Machine-learning estimates, not calculations

Crystal, Functional, Remark, Result
BaMoO3(110) on an AuZn(110) substrate, ML-estimated r2SCAN+rVV10, -, work of separation per unit area 1.3 J m-2
I4/m Ta4N5(001) on Fm-3m Rh(111), ML-estimated r2SCAN+rVV10, -, work of separation per unit area 3.8 J m-2
NiGe(011)–Ba(110) interface, ML-estimated r2SCAN+rVV10, "this method has passed no lab check, and failed one on pairs that react", interface separation energy 2.1 J m-2
Co(0001) on SiO2(001) (α-cristobalite structure), ML-estimated r2SCAN+rVV10, this method failed a lab check: a work of adhesion's change between two substrates, interface separation energy 2 J m-2
R-3m NaYS2(0001) on Cmcm La3TaO7(110), ML-estimated r2SCAN+rVV10, -, work of separation per unit area 1.8 J m-2
Pm-3n Mo3Si(100) on Ama2 Sr2SnS4(010), ML-estimated r2SCAN+rVV10, this method failed a lab check: work of separation, work of separation per unit area 1.7 J m-2
CuTe(001) on a VB(001) substrate, ML-estimated r2SCAN+rVV10, -, work of separation per unit area 1.4 J m-2
Ta2Se3(10-1) on a cubic CdSe(110) substrate, ML-estimated r2SCAN+rVV10, this method failed a lab check: work of separation, work of separation per unit area 0.3 J m-2
SrTiO3(100) on an YNiBi(110) substrate, ML-estimated r2SCAN+rVV10, -, work of separation per unit area 1.5 J m-2
Cmcm ZrGe2(010) on Fm-3m CaF2(110), ML-estimated r2SCAN+rVV10, this method failed a lab check: work of separation, work of separation per unit area 0.9 J m-2
Cr3Si(110) on a cubic TaN(100) substrate, ML-estimated r2SCAN+rVV10, -, work of separation per unit area 4.3 J m-2
Im-3m Li(100) on Fm-3m Mg2Sn(110), ML-estimated r2SCAN+rVV10, this method failed a lab check: work of separation, work of separation per unit area 1.1 J m-2
BaO-ended BaTiO3(001)–Y(0001) interface, ML-estimated r2SCAN+rVV10, this method failed a lab check: a work of adhesion's change between two substrates, interface separation energy 1.1 J m-2
Sr(10-11) on a Ti(10-11) substrate, ML-estimated r2SCAN+rVV10, -, work of separation per unit area 1.7 J m-2
ScB12(111) on a Cs(110) substrate, ML-estimated r2SCAN+rVV10, -, work of separation per unit area 1.5 J m-2
CuAu(001) on a CuCl(110) substrate, ML-estimated r2SCAN+rVV10, this method failed a lab check: work of separation, work of separation per unit area 1.5 J m-2
Sr3Sn2O7(100) on a TiPtGe(110) substrate, ML-estimated r2SCAN+rVV10, -, work of separation per unit area 1.3 J m-2
Nb(111) on a bcc W(110) substrate, ML-estimated r2SCAN+rVV10, -, work of separation per unit area 5.1 J m-2
Pm-3m PdCu3(111) on Cmce Ga(001), ML-estimated r2SCAN+rVV10, -, work of separation per unit area 2.6 J m-2
Sb2Te3(0001) on a K3P(10-10) substrate, ML-estimated r2SCAN+rVV10, -, work of separation per unit area 0.5 J m-2
R-3c LaCuO3(01-12) on Pmc21 AlInN2(010) [wurtzite (10-10)], ML-estimated r2SCAN+rVV10, this method failed a lab check: work of separation, work of separation per unit area 1.9 J m-2
C2/m NbAs2(001) on Pnnm NiSb2(010), ML-estimated r2SCAN+rVV10, -, work of separation per unit area 1.9 J m-2
YSF(0001) on a Mg3Sb2(10-11) substrate, ML-estimated r2SCAN+rVV10, -, work of separation per unit area 0.8 J m-2
TbMg(111) on a SiC(111)B [F-43m] substrate, ML-estimated r2SCAN+rVV10, this method failed a lab check: work of separation, work of separation per unit area 3.7 J m-2
CrSBr(001) on a BaZrO3(110) substrate, ML-estimated r2SCAN+rVV10, -, work of separation per unit area 0.3 J m-2
BeO(11−20)–Pb(111) interface, ML-estimated r2SCAN+rVV10, this method failed a lab check: a work of adhesion's change between two substrates, interface separation energy 0.4 J m-2
TaN-ended Ta2N(−12−11)–Ni(001) interface, ML-estimated r2SCAN+rVV10, "this method has passed no lab check, and failed one on pairs that react", interface separation energy 4.8 J m-2
YRh2(110) on a Mo3Te4(01-12) substrate, ML-estimated r2SCAN+rVV10, -, work of separation per unit area 1.9 J m-2
P63/mmc Sm(0001) on Fm-3m VH2(111), ML-estimated r2SCAN+rVV10, -, work of separation per unit area 2.3 J m-2
ScAs(100) on a ZrW2(110) substrate, ML-estimated r2SCAN+rVV10, -, work of separation per unit area 2.7 J m-2
TiH2(112) on a TiGa3(001) substrate, ML-estimated r2SCAN+rVV10, -, work of separation per unit area 2.4 J m-2
Ta4AlC3(0001) on a MgGeP2(110) substrate, ML-estimated r2SCAN+rVV10, this method failed a lab check: work of separation, work of separation per unit area 3.2 J m-2